melt-quenched amorphous titanium silicon tantalum oxide (Si/(Ti+Si+Ta) = 0.26, Ta/(Ti+Si+Ta) = 0.06) / ML-HSE06 (remark: a learned potential made the glass) / predicted energy gap including band tails: 4.11 eV
orthorhombic TiSi(110) deposited on orthorhombic NiGe(101) / ML-r2SCAN+rVV10 (remark: this method failed a lab check) / work of separation W_sep: 2.94 J/m²
Co1 In2 Ir2 Mn2 V1 [P4̄m2, no. 115] / ML-r2SCAN / modulus of rigidity (G): 64 GPa
amorphous AlLuO3 on SiGe / ML-r2SCAN with hybrid band edges (remark: a learned potential made the glass; this method failed a lab check) / ΔEc (barrier for electrons): 2.26 eV
CsWMoO6F [P1], (011) surface / ML-r2SCAN+rVV10 / specific surface energy: 0.38 J/m²
hexagonal Zr₃Al₃C₅(0001) on top of tetragonal BAsO₄(100) / ML-r2SCAN+rVV10 with HSE06 band edges (remark: this method failed a lab check) / electron Schottky barrier: 1.91 eV
SrHfN2 [R-3m], S on N's site / ML-r2SCAN with HSE06 band edges (remark: further charges may be stable) / (0/+1) level relative to the valence band maximum: 1.19 eV
Ag alloyed with Na (T = 900 K) / ML-r2SCAN / Gibbs energy of GB segregation: -0.23 eV
crystalline WAlC₂ gate on HfSiO₄, with 2 O/nm² at the interface / ML-r2SCAN (remark: a learned potential made the glass; this method failed a lab check) / effective work function: 4.23 eV
lanthanum lutetium oxide [R3̄c, no. 167] / ML-r2SCAN / electronic contribution to the dielectric constant from r2SCAN: 4.39
ZnP2S6 [R3] / ML-HSE06 / predicted band gap: 2.93 eV
β-Al0.25In0.25Sc1.5Se3/β-Al1.25In0.25Ga0.5O3 on β-Al0.5Ga1.5O3(010) / an ML model of a dielectric-dependent hybrid + spin-orbit coupling (remark: this method failed a lab check) / conduction band offset ΔEc (positive if lower in the first layer): 0.84 eV